Estimates for ideal, clean interfaces

estimated r2SCAN+rVV10 predicts that CaAg (001) [Cmcm] on top of CoSi (100) [P2₁3] has a work of separation of 2.2 J/m².
estimated r2SCAN+rVV10 predicts that I4/mcm Zr2Ni(101) on I4/mmm Ba4Sb2O(001) (remark: this method failed a lab check: work of separation) has a work of separation of 1.4 J/m².
estimated r2SCAN+rVV10 predicts that NiAl (111) [Pm3̄m] on top of RuAl₂ (001) [Fddd] (remark: this method failed a lab check: work of separation) has a work of separation of 3.4 J/m².
estimated r2SCAN+rVV10 gives the rock salt-structured NbN (110)/Pt (111) interface (remark: this method has passed no lab check, and failed one on pairs that react) a work of separation of 4.3 J/m².
estimated r2SCAN+rVV10 predicts that TiSe₂ (0001) [P3̄m1] on top of ZrO₂ (101) [P4₂/nmc] (remark: this method failed a lab check: work of separation) has a work of separation of 0.5 J/m².
estimated r2SCAN+rVV10 gives ZrMo₂ (100) [Fd3̄m] on top of TaTe₂ (201̄) [C2/m] a work of separation of 2 J/m².
estimated r2SCAN+rVV10 predicts that Al₂O₃ (0001) [R3̄c] on top of PbS (110) [Fm3̄m] has a work of separation of 1 J/m².
estimated r2SCAN+rVV10 gives Pt₆Si₅ (001) [P2₁/m] on top of InS (101) [Pnnm] (remark: this method failed a lab check: work of separation) a work of separation of 1.5 J/m².
estimated r2SCAN+rVV10 gives Cu₂GeTe₃ (010) [Imm2] on top of TaNi₂ (112) [I4/mmm] a work of separation of 2.5 J/m².
estimated r2SCAN+rVV10 predicts that NiSi (111) [Pnma] on top of CuAl (001) [C2/m] has a work of separation of 3.4 J/m².
estimated r2SCAN+rVV10 predicts that CuI (110) [F4̄3m] on top of As₂Se₃ (010) [P2₁/c] has a work of separation of 0.3 J/m².
estimated r2SCAN+rVV10 predicts that CuAlO₂ (011̄2) [R3̄m] on top of SrF₂ (110) [Fm3̄m] has a work of separation of 0.8 J/m².
estimated r2SCAN+rVV10 predicts that Cs₂S (001) [Pnma] on top of SrCaSi (100) [Pnma] has a work of separation of 0.6 J/m².
estimated r2SCAN+rVV10 predicts that TmIn₃ (100) [Pm3̄m] on top of Nb₅N₆ (101̄0) [P6₃/mcm] has a work of separation of 3 J/m².
estimated r2SCAN+rVV10 predicts that MnBi (101̄0) [P6₃/mmc] on top of La₂Zr₂O₇ (110) [Fd3̄m] (remark: this method failed a lab check: work of separation) has a work of separation of 0.5 J/m².
estimated r2SCAN+rVV10 gives YRh₂ (110) [Fd3̄m] on top of ZnP₂ (001) [P4₃2₁2] (remark: this method failed a lab check: work of separation) a work of separation of 2.4 J/m².
estimated r2SCAN+rVV10 predicts that Y(0001) on Ti-ended Ti2AlC(0001) (211 MAX structure) (remark: this method has passed no lab check, and failed one on pairs that react) has a work of separation of 3.1 J/m².
estimated r2SCAN+rVV10 gives Fm-3m Rh(100) on F-43m TbNiSb(110) (remark: this method failed a lab check: work of separation) a work of separation of 3.6 J/m².
estimated r2SCAN+rVV10 predicts that ScSi (111) [Cmcm] on top of YZn (100) [Pm3̄m] has a work of separation of 2.2 J/m².
estimated r2SCAN+rVV10 gives TbZn (111) [Pm3̄m] on top of Li (100) [Im3̄m] a work of separation of 1.5 J/m².
estimated r2SCAN+rVV10 gives LaNi₂ (100) [Fd3̄m] on top of LaCu₂ (0001) [P6/mmm] a work of separation of 2.8 J/m².
estimated r2SCAN+rVV10 gives V₃Sn (110) [Pm3̄n] on top of Nb₄O₅ (100) [P4₂/nmc] a work of separation of 4.9 J/m².
estimated r2SCAN+rVV10 gives In₂Si₂O₇ (010) [C2/m] on top of ScVO₄ (101) [I4₁/amd] a work of separation of 1.4 J/m².
estimated r2SCAN+rVV10 predicts that TiS₂ (0001) [P3̄m1] on top of CuGaO₂ (011̄2) [R3̄m] has a work of separation of 0.5 J/m².
estimated r2SCAN+rVV10 predicts that Cu₂SiSe₃ (010) [Cc] on top of BaSiN₂ (010) [Cmce] has a work of separation of 0.6 J/m².
estimated r2SCAN+rVV10 gives ZrTe₂ (0001) [P3̄m1] on top of Cu₃Ge (001) [Pmmn] a work of separation of 0.8 J/m².
estimated r2SCAN+rVV10 predicts that NbIr₃ (100) [Pm3̄m] on top of Ca₂GeO₄ (100) [Pnma] (remark: this method failed a lab check: work of separation) has a work of separation of 1.2 J/m².
estimated r2SCAN+rVV10 gives I4/mmm TiGa3(112) on C2/c BiVO4(010) (remark: this method failed a lab check: work of separation) a work of separation of 1.5 J/m².
estimated r2SCAN+rVV10 gives Ta₂C (0001) [P3̄m1] on top of Ga₂AsP (100) [P4̄m2] [zincblende (110)] (remark: this method failed a lab check: work of separation) a work of separation of 3.2 J/m².
estimated r2SCAN+rVV10 gives VTc (111) [Pm3̄m] on top of NbIr (100) [P4/mmm] a work of separation of 5.7 J/m².
estimated r2SCAN+rVV10 gives BaTiO₃ (112̄0) [R3m] on top of BaZrO₃ (110) [Pm3̄m] a work of separation of 2.9 J/m².
estimated r2SCAN+rVV10 predicts that the C-terminated tungsten carbide-structured WC (0001)/Cu₃Au (111) interface (remark: this method has passed no lab check, and failed one on pairs that react) has a work of separation of 3.8 J/m².